Surrogate-model predictions

baddeleyite-type hafnia, Br–Ni complex (Br_{O}–Ni_{i}) by ML-HSE06 (remark: shallow levels aren't counted) -> transition level above valence band (+3/+2) 2.1 eV